Surrogate-model predictions

HfSi2 (101) covered by Li (110) by ML-predicted r2SCAN+rVV10 (remark: this method has passed no lab check, and failed one on pairs that react) → work of separation 1.99 J/m²
orthorhombic Ir2Si (001)/cubic KZnF3 (100) by ML-predicted r2SCAN+rVV10 (remark: this method failed a lab check: work of separation) → work of separation 0.82 J/m²
Bi2O3 (010) covered by Pd (001) by ML-predicted r2SCAN+rVV10 (remark: this method failed a lab check: a work of adhesion's change between two substrates) → work of separation 1.11 J/m²
P-3m1 Ce2N2Se(01-11) on Fddd Ag2SO4(011) by ML-predicted r2SCAN+rVV10 → work of separation 1.18 J/m²
cubic Bi2Ir2O7 (110)/cubic GaSb (110) by ML-predicted r2SCAN+rVV10 (remark: this method failed a lab check: work of separation) → work of separation 1.09 J/m²
hexagonal NbAu2 (10-11)/orthorhombic BaI2 (100) by ML-predicted r2SCAN+rVV10 (remark: this method failed a lab check: work of separation) → work of separation 0.78 J/m²
P4/nmm CaHBr(001) on P63mc MgTe(11-20) by ML-predicted r2SCAN+rVV10 → work of separation 0.17 J/m²
Fm-3m Li2Se(110) on Fd-3m MgAl2O4(110) by ML-predicted r2SCAN+rVV10 → work of separation 1.31 J/m²
cubic RbBr (110)/cubic ZnTe (110) by ML-predicted r2SCAN+rVV10 → work of separation 0.22 J/m²
Y(0001) on OsB2(210) (ruthenium diboride structure) by ML-predicted r2SCAN+rVV10 (remark: this method has passed no lab check, and failed one on pairs that react) → work of separation 3.87 J/m²
monoclinic NbTe2 (20-1)/monoclinic V2O5 (001) by ML-predicted r2SCAN+rVV10 (remark: this method failed a lab check: work of separation) → work of separation 0.32 J/m²
rhombohedral RbPrSe2 (10-14)/orthorhombic GeSe (100) by ML-predicted r2SCAN+rVV10 → work of separation 0.47 J/m²
HfSi2 (111) covered by Ag (111) by ML-predicted r2SCAN+rVV10 (remark: this method has passed no lab check, and failed one on pairs that react) → work of separation 2 J/m²
cubic Na (110)/cubic AgBr (110) by ML-predicted r2SCAN+rVV10 (remark: this method failed a lab check: work of separation) → work of separation 0.89 J/m²
LiAlO2 (100) covered by Sr (001) by ML-predicted r2SCAN+rVV10 (remark: this method failed a lab check: a work of adhesion's change between two substrates) → work of separation 0.36 J/m²
PbO (001) covered by CuZn (110) by ML-predicted r2SCAN+rVV10 (remark: this method failed a lab check: a work of adhesion's change between two substrates) → work of separation 0.53 J/m²